Calculated results with some random noise added

theta-aluminum oxide, silicon–vacancy complex (Si<sub>Al</sub>–V<sub>Al</sub>)
functional: approximate DFT-HSE06
remark: v_Al(-3) may not be converged
pairing energy ((Si<sub>Al</sub>-V<sub>Al</sub>) (q = -2) from Si<sub>Al</sub> (q = +1) + V<sub>Al</sub> (q = -3), > 0 is attractive): 1.38 eV